Estimates for ideal, clean interfaces

When the rhombohedral PtTe(0001)/hexagonal NbN(10-12) interface is calculated with estimated r2SCAN+rVV10, the work of interfacial separation is 2.12 J m⁻².
We ran estimated r2SCAN+rVV10 on the tetragonal V8N(100)/orthorhombic Zn2SnO4(010) [spinel (110)] interface (remark: this method failed a lab check: work of separation) and found that its work of interfacial separation is 4.44 J m⁻².
When Pm-3m CuAu3(111) on Im-3m Li(111) is calculated with estimated r2SCAN+rVV10, the work of interfacial separation is 2.37 J m⁻².
When the cubic ScPtSb(110)/rhombohedral CuInO2(01-12) interface is calculated with estimated r2SCAN+rVV10, the work of interfacial separation is 1.86 J m⁻².
We ran estimated r2SCAN+rVV10 on CuAu(101) on ScB2(10−11) (aluminium diboride structure) (remark: this method has passed no lab check, and failed one on pairs that react) and found that its work of separation (WoS) is 2.97 J m⁻².
When the cubic SrF2(111)/rhombohedral KLaTe2(0001) interface is calculated with estimated r2SCAN+rVV10, the work of interfacial separation is 0.14 J m⁻².
When Pm-3m KMgF3(110) on Pm-3m Ca3BiN(110) is calculated with estimated r2SCAN+rVV10, the work of interfacial separation is 0.63 J m⁻².
When the tetragonal MoSi2(001)/rhombohedral Y6WO12(01-12) interface is calculated with estimated r2SCAN+rVV10 (remark: this method failed a lab check: work of separation), the work of interfacial separation is 1.45 J m⁻².
We ran estimated r2SCAN+rVV10 on the orthorhombic Cu3Sn(021)/tetragonal VNi3(101) interface and found that its work of interfacial separation is 3.84 J m⁻².
When the fcc Pd(111)/orthorhombic BaPd(010) interface is calculated with estimated r2SCAN+rVV10, the work of interfacial separation is 2.2 J m⁻².
We ran estimated r2SCAN+rVV10 on the α-Ga(001)/orthorhombic NiSi(111) interface and found that its work of interfacial separation is 2.54 J m⁻².
We ran estimated r2SCAN+rVV10 on Fd-3m LuRh2(100) on P42/n Nb3Si(100) and found that its work of interfacial separation is 4.58 J m⁻².
When Cmcm NbB(001) on C2/m SrBi2O4(100) is calculated with estimated r2SCAN+rVV10 (remark: this method failed a lab check: work of separation), the work of interfacial separation is 1.03 J m⁻².
When the cubic Laves phase NdPt2(110)/cubic InSb(110) interface is calculated with estimated r2SCAN+rVV10 (remark: this method failed a lab check: work of separation), the work of interfacial separation is 1.88 J m⁻².
We ran estimated r2SCAN+rVV10 on TiN(001) on LiGaO2(010) (β-NaFeO2 structure) (remark: this method failed a lab check: a work of adhesion's change between two substrates) and found that its work of separation (WoS) is 1.32 J m⁻².
When the rhombohedral Bi4Se3(0001)/trigonal Ge2Sb2Te5(0001) interface is calculated with estimated r2SCAN+rVV10 (remark: this method failed a lab check: work of separation), the work of interfacial separation is 0.39 J m⁻².
We ran estimated r2SCAN+rVV10 on the CsCl-type SmRh(110)/orthorhombic SrCO3(101) interface (remark: this method failed a lab check: work of separation) and found that its work of interfacial separation is 1.09 J m⁻².
We ran estimated r2SCAN+rVV10 on Ag(111) on RuB2(210) (ruthenium diboride structure) (remark: this method has passed no lab check, and failed one on pairs that react) and found that its work of separation (WoS) is 2.45 J m⁻².
When the hexagonal MnBi(10-10)/cubic BaSnO3(100) interface is calculated with estimated r2SCAN+rVV10 (remark: this method failed a lab check: work of separation), the work of interfacial separation is 1.03 J m⁻².
We ran estimated r2SCAN+rVV10 on Immm Nb3B4(001) on Pm-3m ThTe(100) and found that its work of interfacial separation is 3.72 J m⁻².
When the cubic LaRh2(111)/AlB2-type ThNi2(0001) interface is calculated with estimated r2SCAN+rVV10, the work of interfacial separation is 3.2 J m⁻².
We ran estimated r2SCAN+rVV10 on the cubic CdS(110)/orthorhombic Ag2SO4(011) interface and found that its work of interfacial separation is 0.95 J m⁻².
When the cubic Pd3Sn(100)/tetragonal K2UO4(001) interface is calculated with estimated r2SCAN+rVV10 (remark: this method failed a lab check: work of separation), the work of interfacial separation is 0.63 J m⁻².
When the CsCl-type PrCd(100)/cubic Sc3InN(100) interface is calculated with estimated r2SCAN+rVV10, the work of interfacial separation is 1.94 J m⁻².